Estimates for ideal, clean interfaces

- cubic BeSe(110)/cubic GaSb(110) junction: ML-estimated r²SCAN+rVV10 work of separation 0.21 J/m²
- orthorhombic Zr2Se(010)/m-LaVO4(010) junction: ML-estimated r²SCAN+rVV10 (remark: this method failed a lab check: work of separation) work of separation 1.48 J/m²
- TiSi(110) covered by CuAu(101): ML-estimated r²SCAN+rVV10 (remark: this method has passed no lab check, and failed one on pairs that react) work of separation 2.38 J/m²
- Fm-3m Au(100) on P-3m1 MgBe2N2(10-11): ML-estimated r²SCAN+rVV10 (remark: this method failed a lab check: work of separation) work of separation 0.99 J/m²
- face-centered cubic Pd(100)/Co2Si-type Ni2Ge(001) junction: ML-estimated r²SCAN+rVV10 work of separation 3.59 J/m²
- cubic Ti2C(100)/antiferroelectric PbZrO3(001) junction: ML-estimated r²SCAN+rVV10 (remark: this method failed a lab check: work of separation) work of separation 2.87 J/m²
- CsCl-type YbPd(110)/α-GaF3(10-14) junction: ML-estimated r²SCAN+rVV10 (remark: this method failed a lab check: work of separation) work of separation 2.25 J/m²
- hexagonal TaSi2(0001)/rhombohedral Cs2O(0001) junction: ML-estimated r²SCAN+rVV10 (remark: this method failed a lab check: work of separation) work of separation 0.51 J/m²
- C2/m TaSb2(20-1) on Fm-3m Cu(110): ML-estimated r²SCAN+rVV10 work of separation 2.2 J/m²
- tetragonal CoPt(001)/tetragonal CuAl2(211) junction: ML-estimated r²SCAN+rVV10 work of separation 4.61 J/m²
- P4/mbm Hf3Si2(110) on Fm-3m Al(111): ML-estimated r²SCAN+rVV10 work of separation 3.54 J/m²
- pyrite-type PdSb2(111)/cubic MgAu(111) junction: ML-estimated r²SCAN+rVV10 work of separation 2.49 J/m²